Machine-learning estimates, not calculations

ML-r²SCAN+rVV10 predicts that LiF(100) [Fm-3m]/CsPbBr3(110) [Pm-3m] has a W_sep of 0.19 J/m^2. ML-r²SCAN+rVV10 predicts that NbGe2(0001) [P6222]/K2PdCl6(111) [Fm-3m] (remark: this method failed a lab check: work of separation) has a W_sep of 1.23 J/m^2. ML-r²SCAN+rVV10 predicts that NbAs(001) [I41md]/BaPbO3(121) [Imma] (remark: this method failed a lab check: work of separation) has a W_sep of 4.71 J/m^2. ML-r²SCAN+rVV10 gives I4/mcm Co2B(211) on C2/m As2Te3(201) (remark: this method failed a lab check: work of separation) a W_sep of 2.05 J/m^2. ML-r²SCAN+rVV10 gives FePt(101) [P4/mmm]/Ca2Pt3O8(0001) [R-3m] (remark: this method failed a lab check: work of separation) a W_sep of 0.63 J/m^2. ML-r²SCAN+rVV10 predicts that ScAl3(111) [Pm-3m]/AuSn4(001) [Ccce] has a W_sep of 1.38 J/m^2. ML-r²SCAN+rVV10 gives Nb3Te(100) [Pm-3n]/Ru4Si3(001) [Pnma] a W_sep of 4.32 J/m^2. ML-r²SCAN+rVV10 predicts that NbO(110) [Pm-3m]/TiAlN2(001) [P4/mmm] [rock salt (100)] has a W_sep of 2.22 J/m^2. ML-r²SCAN+rVV10 predicts that SrSn2As2(0001) [R-3m]/Ge2Sb2Te5(0001) [P-3m1] (remark: this method failed a lab check: work of separation) has a W_sep of 0.43 J/m^2. ML-r²SCAN+rVV10 gives Fm-3m Co2FeAl(100) on P4/nmm LaOF(001) (remark: this method failed a lab check: work of separation) a W_sep of 1.14 J/m^2. ML-r²SCAN+rVV10 predicts that TiW(110) [Fd-3m] [bcc (110)]/AgTcO4(001) [I41/a] (remark: this method failed a lab check: work of separation) has a W_sep of 4.03 J/m^2. ML-r²SCAN+rVV10 predicts that P4/mbm Hf3Si2(100) on Pm-3m Ni3Ge(100) has a W_sep of 5.21 J/m^2. ML-r²SCAN+rVV10 gives Co(110) [Fm-3m]/Ag2BaSnS4(100) [I222] (remark: this method failed a lab check: work of separation) a W_sep of 1.94 J/m^2. ML-r²SCAN+rVV10 predicts that I4/mmm Pt2Si(101) on P63/mmc Zn(0001) has a W_sep of 2.24 J/m^2. ML-r²SCAN+rVV10 predicts that P-43m Cu3TaSe4(110) on P-4m2 AlGaAs2(100) [zincblende (110)] has a W_sep of 0.83 J/m^2. ML-r²SCAN+rVV10 gives Cu(111) [Fm-3m]/InS(010) [Pnnm] (remark: this method failed a lab check: work of separation) a W_sep of 1.71 J/m^2. ML-r²SCAN+rVV10 gives Pd3Te2(010) [Cmcm]/ScVO4(101) [I41/amd] (remark: this method failed a lab check: work of separation) a W_sep of 0.66 J/m^2. ML-r²SCAN+rVV10 predicts that NiAl(110) [Pm-3m]/Ge(111) [Fd-3m] (remark: this method failed a lab check: work of separation) has a W_sep of 2 J/m^2. ML-r²SCAN+rVV10 gives TaSe3(10-2) [P21/m]/CaO(100) [Fm-3m] (remark: this method failed a lab check: work of separation) a W_sep of 0.4 J/m^2. ML-r²SCAN+rVV10 gives NiB(010) [Cmcm]/Sr3Ti2O7(001) [I4/mmm] (remark: this method failed a lab check: work of separation) a W_sep of 0.75 J/m^2. ML-r²SCAN+rVV10 predicts that Pt2Ge3(201) [Pnma]/Nb5Se4(100) [I4/m] has a W_sep of 1.46 J/m^2. ML-r²SCAN+rVV10 predicts that Fd-3m LuIr2(100) on Pm-3m LaMg(100) has a W_sep of 3.27 J/m^2. ML-r²SCAN+rVV10 gives ZnSiO3(110) [C2/c]/AlTaO4(010) [Pbcn] a W_sep of 1.07 J/m^2. ML-r²SCAN+rVV10 gives ZrRh3(110) [Pm-3m]/LiZnN(110) [F-43m] (remark: this method failed a lab check: work of separation) a W_sep of 2.5 J/m^2. ML-r²SCAN+rVV10 gives TiSi2(001) [Cmcm]/TaSi2(0001) [P6422] a W_sep of 3.32 J/m^2. ML-r²SCAN+rVV10 gives CrB4(001) [Pnnm]/YPt2(111) [Fd-3m] a W_sep of 3.95 J/m^2. ML-r²SCAN+rVV10 predicts that V(110) in contact with ZnO(10−10) (remark: this method failed a lab check: a work of adhesion's change between two substrates) has a W_sep of 2.7 J/m^2. ML-r²SCAN+rVV10 predicts that Pt2Si(112) [I4/mmm]/PbBrF(001) [P4/nmm] (remark: this method failed a lab check: work of separation) has a W_sep of 0.39 J/m^2. ML-r²SCAN+rVV10 predicts that Al(100) [Fm-3m]/TmAu(110) [Pm-3m] has a W_sep of 2.25 J/m^2. ML-r²SCAN+rVV10 predicts that Fd-3m YIr2(110) on Pnnm CaCl2(010) (remark: this method failed a lab check: work of separation) has a W_sep of 0.99 J/m^2. ML-r²SCAN+rVV10 predicts that Ni3S2(21-31) [R32]/PbI2(0001) [P63mc] (remark: this method failed a lab check: work of separation) has a W_sep of 0.25 J/m^2. ML-r²SCAN+rVV10 predicts that La2O3(0001) [P-3m1]/B6O(10-11) [R-3m] has a W_sep of 2.68 J/m^2.